# A fitted model's guesses for known or invented materials

We ran ML-r²SCAN on monoclinic Ti₅TaAl₆ [C2/m] and found that its imaginary part of the dielectric function at 633 nm is 18.9.
When La3Ni2S4 [C2/m] is calculated with ML-r²SCAN, the imaginary part of the dielectric function at 633 nm is 7.1.
We ran ML-r²SCAN on tetragonal BaTiCuP₂ [I4̄m2] and found that its imaginary part of the dielectric function at 633 nm is 7.9.
When La2Pt3VSi4 [P-4m2] is calculated with ML-r²SCAN, the imaginary part of the dielectric function at 633 nm is 19.5.
When monoclinic Hf₂Zr₂GaTe₂O [P2/m] is calculated with ML-r²SCAN+rVV10, the imaginary part of the dielectric function at 633 nm is 15.5.
We ran ML-r²SCAN on rhombohedral Fe₃CuAl₄ [R3̄] and found that its imaginary part of the dielectric function at 633 nm is 18.1.
When cubic La₂MnGe₆ [Fm3̄m] is calculated with ML-r²SCAN, the imaginary part of the dielectric function at 633 nm is 25.8.
We ran ML-r²SCAN+rVV10 on orthorhombic Ba₅CuP₆Br₄ [Pmc2₁] and found that its imaginary part of the dielectric function at 633 nm is 1.6.
We ran ML-r²SCAN on Sc2ZnSi3 [Fmmm] and found that its imaginary part of the dielectric function at 633 nm is 22.0.
When La5Ni2Ga [I4/mcm] is calculated with ML-r²SCAN, the imaginary part of the dielectric function at 633 nm is 21.3.
When orthorhombic Cr₃Mo₄Rh₂W₃ [Pmm2] is calculated with ML-r²SCAN, the imaginary part of the dielectric function at 633 nm is 35.2.
We ran ML-r²SCAN on monoclinic Sc₆As₂Se₃S [C2/m] and found that its imaginary part of the dielectric function at 633 nm is 3.6.
When tetragonal Zn₃Cr₃SiPt₇ [I4/mmm] is calculated with ML-r²SCAN, the imaginary part of the dielectric function at 633 nm is 27.2.
We ran ML-r²SCAN on hexagonal TbIr₂In [P6₃/mmc] and found that its imaginary part of the dielectric function at 633 nm is 21.8.
We ran ML-r²SCAN on orthorhombic NZn₄ [Imma] and found that its imaginary part of the dielectric function at 633 nm is 14.6.
We ran ML-r²SCAN on monoclinic V₈CrMn₂ [C2/m] and found that its imaginary part of the dielectric function at 633 nm is 29.2.
When orthorhombic Fe₃Ti [Cmmm] is calculated with ML-r²SCAN, the imaginary part of the dielectric function at 633 nm is 22.4.
We ran ML-r²SCAN on tetragonal Sr₂InAl [P4/mmm] and found that its imaginary part of the dielectric function at 633 nm is 14.2.
We ran ML-r²SCAN on hexagonal Y₆In₃Si₂Sn₄Rh₁₅ [P6̄2m] and found that its imaginary part of the dielectric function at 633 nm is 18.9.
We ran ML-r²SCAN on monoclinic La₂Ir₂Ga₂C [C2/m] and found that its imaginary part of the dielectric function at 633 nm is 15.6.
We ran ML-r²SCAN on MgAgAuAl [F-43m] and found that its imaginary part of the dielectric function at 633 nm is 31.2.
We ran ML-r²SCAN on Au4MgSn5 [C2/m] and found that its imaginary part of the dielectric function at 633 nm is 22.9.
We ran ML-r²SCAN on Zr3Mn10Ni12Ir5 [P4/mmm] and found that its imaginary part of the dielectric function at 633 nm is 28.0.
When trigonal HfIn₄C₄ [P3̄m1] is calculated with ML-r²SCAN, the imaginary part of the dielectric function at 633 nm is 9.4.